Q: What does ML-r²SCAN give for FeCoNbB amorphous alloy (atomic ratio Fe:Co:Nb:B = 75:16:6:3) (remark: a learned potential made the glass)?
A: The formation energy per atom is 0.11 eV/atom.